## LiMgInO3 (space group Imm2)
ML-hybrid DFT (HSE06) results
estimated band gap: 4.28 eV

## SrSiP2 (space group Ccc2)
ML-hybrid DFT (HSE06) results
estimated band gap: 1.43 eV

## glassy Al₀.₄₅Si₀.₄₄La₀.₁₁O₁.₇₂
ML-DFT (r2SCAN) results
remark: a learned potential made the glass
estimated gap with tail states: 4.27 eV

## glassy ZnMgOx (Zn:Mg = 79:21)
ML-DFT (r2SCAN) results
remark: a learned potential made the glass
static dielectric constant: 11.3

## GaZnPdNi (space group Fmm2)
ML-DFT (r2SCAN) results
shear modulus: 40.1 GPa

## crystalline Fe₃ScN₄/HfO₂, with 7 O/nm² at the interface
ML-DFT (r2SCAN) results
remark: a learned potential made the glass; this method failed a lab check
effective work function: 4.74 eV

## amorphous Sn17Sb5Si4Te74
ML-DFT (r2SCAN) results
remark: a learned potential made the glass
static dielectric constant: 38.8

## AlCdPSe (space group R3m), carbon at the phosphorus position
an ML model of the study of a defect (r2SCAN, against HSE06's band edges) results
remark: further charges may be stable
defect's formation energy in mid-gap, under the growth that favours it: 1.98 eV

## Y₂CAu (space group R3̄m)
ML-DFT (r2SCAN) results
shear modulus: 41.9 GPa

## HgAgSeI (space group Pmma), silver vacancy diffusion, ion charge: 1, path: the easiest
ML-r2SCAN+rVV10 on a learned potential's paths results
migration barrier: 0.24 eV

## CuGa₂O₄ (space group I4/mmm)
ML-DFT (r2SCAN) results
static dielectric constant: 15.0

## amorphous SiO2/HfO2 with an oxide layer of 75% Sc and 25% Bi
ML-DFT (r2SCAN) results
remark: a learned potential made the glass; this method failed a lab check; the HfO2 is largely crystalline
threshold shift: -0.307 V